Ge3 Ir1 Y1 in I4mm, No. 107 by ML-r²SCAN → reflectance (dip in reflectance) 51.8 %
Mn9Al9Ga10Ni3Ir6 in R-3m by ML-r²SCAN → reflectance (dip in reflectance) 42.6 %
Ca2 Ga1 Ge3 Rh4 in P-4m2, No. 115 by ML-r²SCAN → reflectance (dip in reflectance) 49.8 %
La6RuRh2Pt in R3 by ML-r²SCAN → reflectance (dip in reflectance) 47.0 %